Machine-learning estimates, not calculations

monoclinic ZrO2 in P21/c, Sr on Zr's site next to W on Zr's site | surrogate HSE06 (remark: shallow levels aren't counted) | transition level below conduction band (+2/0) 4.33 eV
silicon, Fe–Cr complex (Fe_i–Cr_Si) | ML-estimated HSE06 (remark: shallow levels aren't counted) | transition level above valence band (+2/+1) 0.17 eV
aluminum arsenide, migration of the Ta interstitial, 4+ charge state | ML-predicted r2SCAN | migration barrier 1.86 eV
ZnTe in F-43m, Ga migration by the interstitial mechanism, zinc-blende, charge +3 | ML-estimated r2SCAN | migration barrier 0.97 eV
rutile tin dioxide, vacancy–C complex (VSn–CO) | ML-estimated HSE06 | binding energy (positive if they attract) (C_O(+2) + v_Sn(-2) → C_O–v_Sn(0)) 6.42 eV
zinc selenide, migration of the Ti interstitial, neutral charge state | ML-estimated r2SCAN | migration barrier 1.08 eV
2H-MoS2 in P63/mmc, Cl on S's site next to Zr on Mo's site | ML-estimated HSE06 | binding energy (positive if they attract) (between neutral defects) 2.16 eV
beta-Si3N4 in P63/m, Ca on Si's site next to Nb on Si's site | surrogate HSE06 | binding energy (positive if they attract) (Ca_Si(-1) + Nb_Si(+1) → Ca_Si–Nb_Si(0)) 1.11 eV